ML-DFT-r2SCAN gives ScSnF5 (space group C2/c, No. 15) (at 300 K) an isotopically pure lattice thermal conductivity of 1.3 W/(m K).